Estimates, from a fitted model

For each compound: ML-estimated band gap [electron volts]; ML-estimated formation energy [eV/atom]; ML-estimated modulus of elasticity [GPa]; ML-estimated ε_∞; ML-estimated Debye temperature [kelvin]
Rb2Cd0.64Hg5.36S7 = 1.7 -0.56 36.4 5.8 155
BiSbSe2S2 (P-1) = 1.1 -0.27 38.2 12.8 175
LiMo2O8Sc = 3.9 -2.49 87 4.18 393
InCl3 = 5.1 -1.40 20.0 3.16 166
RbSn2Sb4IO16 = 3.5 -1.62 115 3.57 348
BaSr2P2O8 = 7.2 -3.27 110 2.98 423
Nd3CuGeSe7 = 1.9 -1.51 76 7.6 235
BaSeBr2O = 3.1 -1.77 26.5 3.64 149
Rb0.06Ag0.94YbTe2 = 0.8 -0.99 48.0 10.8 160
K2SnZn = 0.77 -0.25 23.9 10.6 186
Tb3YSe6 = 1.4 -2.12 81 8.0 240
CsNiI0.75F2.25 = 3.1 -2.13 31.0 2.74 180
NiO2 = 1.0 -0.77 136 9.9 472
Rb6BPd3N7 = 1.5 -0.27 34.7 4.41 197
NbAg3Se4 = 2.0 -0.45 29.0 5.5 159
Pb0.6Ba0.4Se = 1.2 -1.22 56 10.1 179
tetragonal SrLi2SiSe4 (I-42m, #121) = 3.3 -1.39 48.3 5.0 247
Cs2AgBiBr1.5I4.5 = 2.0 -1.04 21.0 5.4 120
Sr2Sn2GeTe4Se4 = 1.0 -0.84 35.3 8.4 172
MnS1.8O0.2 = 1.8 -0.82 86 7.8 348
K3Nb9(TeO8)4 = 3.4 -2.38 103 4.51 357
ErOBr = 5.6 -3.28 67 3.93 230
Sn3As2S8 = 1.9 -0.41 35.2 7.3 210
Al0.1Ga0.9N = 3.5 -0.81 276 4.97 638